Estimated by a model fitted to DFT

compound	space group	system	method	migration barrier [eV]
ZrO2	P21/c	C migration by the vacancy mechanism, monoclinic, on O's site, paired with a vacancy of O, charge +2	estimated HSE06	2.3
β-gallium oxide	-	diffusion of interstitial palladium, q = +4	surrogate r2SCAN	1.5
CdTe (cadmium telluride)	-	diffusion of interstitial manganese, q = +1	estimated HSE06	0.64
rutile titanium dioxide	-	diffusion of interstitial tin, q = 0	estimated r2SCAN	1.2
GeO2	P42/mnm	Be migration by the interstitial mechanism, rutile, charge +2	surrogate HSE06	0.73
tetragonal tin monoxide	-	diffusion of interstitial strontium, q = +2	ML-r2SCAN	0.82
Rh	Fm-3m	Au migration by the vacancy mechanism, fcc, on Rh's site, paired with a vacancy of Rh	ML-estimated r2SCAN	1.82
ZnS	F-43m	Ge migration by the interstitial mechanism, zinc-blende, charge +2	ML-estimated HSE06	0.89
Si	Fd-3m	N migration by the vacancy mechanism, diamond-cubic, on Si's site, paired with a vacancy of Si, charge +1	ML-predicted r2SCAN	2.78
bulk 2H-tungsten diselenide	-	diffusion of interstitial palladium, q = +2	ML-predicted HSE06	1.13
4H-silicon carbide	-	bismuth–vacancy pair moving on the carbon sublattice, q = -1	ML-r2SCAN	4.68
θ-alumina	-	diffusion of interstitial iron, q = 0	ML-predicted r2SCAN	0.19